Estimates from a network trained on simulations for possibly hypothetical materials (not calculations):

- orthorhombic Cs$_2$ZnSe$_2$ in Ibam, orthorhombic: ML-HSE06+D3 estimated band gap E$_g$ 3.3 eV
- ReLa on an a-HfO$_2$ substrate: ML-r²SCAN (remark: a learned potential made the glass; this method failed a lab check) effective metal work function 3.3 eV